Calculated results with some random noise added

{"compound": "ordered zinc-blende InGaAs2", "system": "Sb–vacancy pair moving on the As sublattice, q = +1", "method": "approximate DFT-HSE06", "migration barrier (in all three dimensions) [eV]": 2.74}
{"compound": "wurtzite ZnO", "space_group": "P63mc", "system": "complex of Al replacing Zn and In replacing Zn (Al_Zn–In_Zn)", "method": "approximate DFT-HSE06", "binding energy (positive if they attract) (between neutral defects) [eV]": -0.39}
{"compound": "rutile SnO2", "system": "Ta–vacancy pair moving on the Sn sublattice, q = -3", "method": "approximate DFT-HSE06", "migration barrier (along [0 0 1]) [eV]": 3.54}
{"compound": "monoclinic ZrO2", "space_group": "P21/c", "system": "Hf on Zr's site next to Ti on Zr's site", "method": "approximate DFT-HSE06", "binding energy (positive if they attract) (Hf_Zr(0) + Ti_Zr(0) → Hf_Zr–Ti_Zr(0)) [eV]": -0.01}
{"compound": "zinc-blende GaAs", "system": "complex of Si replacing Ga and Sn replacing Ga (Si_Ga–Sn_Ga)", "method": "approximate DFT-HSE06", "binding energy (positive if they attract) (Fermi level at the conduction band's bottom) [eV]": -0.41}
{"compound": "Ga2O3", "space_group": "C2/m", "system": "Pt migration by the interstitial mechanism, β-phase, charge +2", "method": "approximate DFT-HSE06", "migration barrier (along [0 1 0]) [eV]": 1.42}
{"compound": "fcc Cu", "system": "Si–vacancy pair moving on the Cu sublattice", "method": "approximate DFT-r2SCAN", "migration barrier (in all three dimensions) [eV]": 0.33}
{"compound": "low quartz (SiO2)", "system": "complex of Ga replacing Si and N replacing O (Ga_Si–N_O)", "method": "approximate DFT-HSE06", "transition level above valence band (-1/-2) [eV]": 5.18}